A fitted model's guesses for known or invented materials (not simulated directly)

ML-r2SCAN+rVV10 gives Sc₃Zn₂Ni₃P₅ [Pnma] a modulus of elasticity in shear of 69 GPa.

ML-r2SCAN+rVV10 with HSE06 band edges predicts that Fd-3m NdMg2(111) on F-43m CdS(111)A, fit 3 (remark: this method failed a lab check; 4f levels left out) has an n-type Schottky barrier of 0.0 eV.

ML-r2SCAN+rVV10 predicts that monolayer phosphorene on IrO2(110) has an unrelaxed work of separation W_sep of 2.6 J/m².

ML-r²SCAN predicts that the (010) face of BaAlV₁₂Ag₃S₁₉ [P2₁/c] has an ionization potential (IP) of 4.6 eV.

ML-HSE predicts that the (11-1) face of RbTa₂SbO₈ [P2/c] (from the bulk band edges) has an ionization potential (IP) of 8.4 eV.

ML-r2SCAN with HSE06 band edges predicts that Nb substituting for Hf in Ba₇Hf(BO₃)₆ [R-3] (remark: further charges may be stable) has a (0/−) acceptor level above the valence band of 4.1 eV.

ML-r2SCAN with HSE06 band edges gives PdAs2 on AlSb(001) (remark: this method failed a lab check) an n-type Schottky barrier of 1.1 eV.

ML-r2SCAN+rVV10 gives ordered Cd₁.₅Zn₀.₅BeS₃ [I-42d] a modulus of elasticity in shear of 30 GPa.

an ML model of a dielectric-dependent hybrid + spin-orbit coupling predicts that the LaScO₃/SrHfₓGe₁₋ₓO₃ (x = 0.5) heterojunction on a (001) CaSnO₃ substrate (remark: this method failed a lab check) has a valence band discontinuity ΔEv (positive if higher in LaScO₃) of 0.5 eV.

ML-r2SCAN with HSE06 band edges predicts that Si substituting for S in MgCd₂S₃ [Imm2] (in the growth that favours it most) (remark: further charges may be stable) has an E_form (EF at midgap) of 3.3 eV.

ML-r2SCAN+rVV10 predicts that the (110) surface of Cs3InSbAs [Ima2] has a specific surface energy of 0.2 J/m².

ML-r²SCAN predicts that the (210) surface of Nd3GeN [Pm-3m] has a specific surface energy of 1.0 J/m².

ML-r2SCAN+U predicts that TlMgAsO₄ [P2₁3] has an electron effective mass m* of 1.6 m_0.

ML-r2SCAN+rVV10 gives Pd4SbTe6I [P3m1] a compression modulus of 44 GPa.

ML-r²SCAN predicts that a dilute Mg solute in face-centered cubic palladium has a heat of solution with respect to the pure elemental solute of -2.2 eV.

ML-r²SCAN predicts that the (12-32) surface of Zr2WRe3 [R-3m] has a workfunction of 4.0 eV.

an ML model of a dielectric-dependent hybrid + spin-orbit coupling gives the K₀.₅Na₀.₅Ta₀.₇₅Nb₀.₂₅O₃/LaAlₓSc₁₋ₓO₃ (x = 0.75) heterojunction on a (001) BaTiO₃ substrate (remark: this method failed a lab check) a conduction band discontinuity ΔEc (positive if higher in LaAl₀.₇₅Sc₀.₂₅O₃) of 2.5 eV.

ML-HSE gives Al substituting for Ge in Sc₂Si₂GeO₉ [C2/c] (remark: further charges may be stable) a (+/0) donor level above the valence band of 0.4 eV.

ML-r²SCAN gives C₁₀H₁₅N₅O₂ [P-1] a r2SCAN electronic dielectric constant of 2.8.

ML-r2SCAN with hybrid band edges predicts that a-La₀.₈P₀.₂O₁.₅ on a 4H-SiC substrate (remark: a learned potential made the glass; this method failed a lab check) has an electron barrier height of 1.0 eV.

ML-HSE06 + spin-orbit coupling gives the InₓAl₁₋ₓP (x = 0.75)/ZnSe₁₋ₓTeₓ (x = 0.3125) heterojunction on a (110) GaAs substrate (remark: this method failed a lab check) a conduction band discontinuity ΔEc (positive if higher in ZnSe₀.₆₈₇₅Te₀.₃₁₂₅) of 0.1 eV.

ML-r²SCAN gives MnIr₃ [I4/mmm] an estimated E_gap of 0.0 eV.

ML-r²SCAN gives largely disordered Zr3Tc on amorphous Al2O3 (remark: a learned potential made the glass) an unrelaxed work of separation of 3.9 J/m².

ML-r²SCAN predicts that a neutral missing P atom in LaFe₂GeP [I4mm] (P-rich) has a defect formation energy of 3.6 eV.

ML-HSE06+D3 gives ZnGaSbSe [R3m] an estimated E_gap of 1.0 eV.

ML-RPBE gives the (010) face of Zr₅N₆ [C2/m] a RPBE adsorption energy of H of -0.2 eV.

ML-r2SCAN+rVV10 with HSE06 band edges gives ZnTe (110) on a MgTe₂O₅ (110) substrate, coincidence cell 2 a valence band discontinuity ΔEv (positive if higher in ZnTe) of 1.3 eV.

an ML model of a dielectric-dependent hybrid + spin-orbit coupling gives the PbSnO₃/SrZrₓHf₁₋ₓO₃ (x = 0.75) heterojunction on a (001) LaInO₃ substrate (remark: this method failed a lab check) a valence band discontinuity ΔEv (positive if higher in PbSnO₃) of 0.9 eV.

ML-r2SCAN+U predicts that NaCu₂ScF₈ [P4/mcc] has an estimated E_gap of 3.3 eV.

ML-HSE predicts that LuAgNb₂O₇ [C2] has a ΔEf of -2.6 eV per atom.

ML-r2SCAN+rVV10 gives a Pd (001)/Co2Si-structured Ni₂Si (210) stack (remark: this method failed a lab check) an interface separation energy of 4.0 J/m².

ML-r²SCAN gives the (103) face of W₅Sn₃ [P4/mmm] a workfunction of 4.4 eV.